Estimates, from a fitted model

# ML-estimated room-temperature thermal conductivity [W/(m K)]; ML-estimated Debye temperature [kelvins]; ML-estimated bulk modulus K [GPa]; ML-estimated volume per atom V₀ [Å³ per atom]
Sr3Lu6Sb2O15 is 1.31, 363, 121, 14.07
Ag₃Ga₆KMg₆S₁₇ is 1.10, 284, 49.8, 22.1
ClS₄Ta₃ is 4.48, 241, 74, 18.72
SbIF6 is 1.23, 165, 12.8, 18.54
Li₉Mn₂Rb₃S₁₀ is 1.37, 296, 32.1, 20.8
YbNb2N4 [C2/m] is 6.4, 508, 243, 11.42
Zn₀.₅₅Ni₀.₄₅Te [F4̄3m, cubic] is 3.69, 199, 47.1, 23.7
OsB1.7Si0.3 [Pmmn] is 25.5, 501, 328, 9.70
LaGd7S12 [I212121] is 1.23, 284, 80, 22.9
TmSbIr is 9.1, 236, 139, 20.8
CsBaCl3 is 0.85, 172, 21.1, 35.9
La3Bi5Se9O12 is 1.10, 228, 65, 19.41
AgAlS₄Zn₂ is 1.75, 310, 75, 20.3
Al₂Ir is 51, 413, 178, 14.83
As₄Cr₆Mg is 2.83, 356, 104, 15.09
K₁.₂Rb₁.₈VSe₄ [I4̄3m, cubic] is 0.69, 144, 16.6, 33.1
NbO₇Sm₃ is 0.97, 430, 131, 13.92
HfNiSb₄Ti₅ is 5.5, 339, 116, 18.61
Ba3Y4O9 is 1.93, 392, 109, 16.89
As₄Pd₁₀Tb is 12.9, 227, 147, 15.69
O₃TbTl is 3.08, 317, 150, 14.36
Ag₃Fe₇O₁₆Sr₄ is 2.91, 399, 124, 12.92
Bi₃K₂₇SnTe₁₉ is 0.56, 145, 15.5, 39.6
LiY2PtO6 is 3.17, 406, 139, 11.55